Estimates, from a fitted model

For each compound: ML-estimated melting point [K]; ML-estimated volume per atom [Å³/atom]
As<sub>2</sub>Ba<sub>3</sub>F<sub>16</sub>: 831 14.50
Yb2Rh: 1143 24.2
Pr3Ni [Pnma]: 897 28.8
Bi<sub>5</sub>Si<sub>3</sub>: 643 29.3
CoNb<sub>2</sub>: 1721 15.48
Ce5Al3: 1148 27.9
CeSi<sub>3</sub>: 1719 18.33
Hf<sub>0.92</sub>Si<sub>0.2</sub>Se<sub>0.8</sub>: 2260 19.92
Ga<sub>2</sub>Ru<sub>3</sub>S<sub>2</sub>: 1405 15.58
Cd<sub>2</sub>I<sub>5</sub>Tl: 660 37.9
CoIr<sub>2</sub>: 2041 13.24
Cu2Mo: 1458 12.95
Mn(AlGe)2: 1137 16.01
Nb<sub>4</sub>S<sub>8</sub>Sc: 1836 18.69
Al<sub>9</sub>Ni<sub>8</sub>Tm<sub>26</sub>: 1230 23.1
OSe<sub>2</sub>Tb<sub>2</sub>: 1887 21.5
BiSe<sub>4</sub> [C2/c]: 734 27.6
F<sub>6</sub>Rb<sub>3</sub>Tb [Fm-3m]: 1278 21.1
ordered Mo<sub>0.5</sub>W<sub>2.5</sub>Cl<sub>2</sub>: 1497 18.70
Mg<sub>2</sub>MoS<sub>5</sub>: 1179 22.1
Cs<sub>2</sub>I<sub>6</sub>Se [Fm-3m]: 720 42.5
K<sub>0.4</sub>Cs<sub>0.6</sub>Cl: 892 35.8
As<sub>2</sub>BaO<sub>12</sub>Pt<sub>2</sub>Zn<sub>2</sub>: 1376 13.16
BeSi: 1201 12.57
CsEr<sub>3</sub>Nb<sub>3</sub>O<sub>14</sub>Rb<sub>3</sub>: 1807 16.10
BMnPt [Pnma]: 1544 11.72
ClEu: 1270 30.1
Ag<sub>2</sub>F<sub>7</sub>P: 555 13.69
Ni<sub>8</sub>Sc<sub>9</sub>Tb<sub>26</sub>: 1083 26.1
Br<sub>3</sub>CsMg: 811 33.1
Rb<sub>1.9</sub>Cs<sub>0.1</sub>TeBr<sub>6</sub> [Fm-3m]: 975 35.0
Br<sub>4</sub>Zr: 593 33.3